Machine-learning estimates for possibly hypothetical materials (not simulated directly):

β-Al1.5Ga0.5O3/β-Ga2O3 on β-Al1.25Ga0.75O3(001) / an ML model of a dielectric-dependent hybrid + SOC (remark: this method failed a lab check) / valence band offset E$_{v}$(β-Al$_{1.5}$Ga$_{0.5}$O$_{3}$) − E$_{v}$(β-Ga$_{2}$O$_{3}$) -0.3 eV
Fm-3m Pt(111) on Fd-3m CoAl2O4(111) / ML-r2SCAN+rVV10 with HSE06 band edges (remark: this method failed a lab check) / electron Schottky barrier 3.4 eV
single-layer ZrS$_{2}$ on a Sb(01-12) electrode / ML-r2SCAN+rVV10 with HSE06 band edges (remark: this method failed a lab check) / electron Schottky barrier 0.3 eV
amorphous As15Ge9Si76 / ML-r2SCAN+rVV10 (remark: a learned potential made the glass) / per-atom formation energy 0.1 eV atom⁻¹